formula & space group & system & functional & remark & result \\
\hline
RhPtSb (rhodium platinum antimonide) & No. 62 & - & ML-DFT (r2SCAN) & - & resistivity at 300 K 33 μΩ cm \\
CaZr$_{0.5}$Ge$_{0.5}$O$_3$–LaScO$_3$ heterointerface on SrTiO$_3$(001) & - & - & an ML model of a dielectric-dependent hybrid + SOC & this method failed a lab check & hole barrier from the first layer into the second -0.7 eV \\
intermetallic LiAu$_2$Tl & No. 225 & neutral lithium vacancy, Li-rich conditions & ML-DFT (r2SCAN) & - & defect formation energy 1.1 eV \\
Ir & Fm-3m & dilute Ag solute & ML-DFT (r2SCAN) & - & heat of solution from its element 1.6 eV \\
film of tetragonal Sn (100) on cubic ScN (100) & - & - & ML-r2SCAN+rVV10 with HSE06 band edges & this method failed a lab check & electron barrier -0.1 eV \\
ZrAg deposited on Ge (001) & - & - & ML-r2SCAN with HSE06 band edges & this method failed a lab check & electron barrier 0.4 eV \\
Al$_{10}$Zr$_2$O$_{19}$ (aluminum zirconium oxide) & No. 6 & - & ML-DFT (r2SCAN) & - & mean lattice thermal conductivity with one isotope of each element at 300 K by the Boltzmann equation in r2SCAN 10 W/(m K) \\
film of cubic RbBr (100) on hexagonal MoTe$_2$ (0001), lattice match 2 & - & - & ML-r2SCAN+rVV10 with HSE06 band edges & - & valence offset (film less substrate) -1.6 eV \\
AlGaAs (Al content 87.5%)–In$_{0.1875}$Al$_{0.8125}$As$_{0.75}$Sb$_{0.25}$ heterointerface on GaAs$_{0.9375}$P$_{0.0625}$(001) & - & - & ML-HSE06 + SOC & this method failed a lab check & electron barrier from the first layer into the second -0.1 eV \\
Na1 P2 S6 Tb1 & No. 2 & antimony on the sulfur site & ML-hybrid DFT (HSE06) & further charges may be stable; 4f levels left out & transition level above valence band (+1/0) 1.6 eV \\
intermetallic Ir$_2$AuSn$_4$ & No. 166 & - & ML-DFT-PBEsol & - & resistivity at 300 K 16 μΩ cm \\
Ag1 F5 Si1(11$\bar{2}$) & No. 15 & from the bulk band edges & ML-DFT (r2SCAN) & - & ionization potential 7.5 eV \\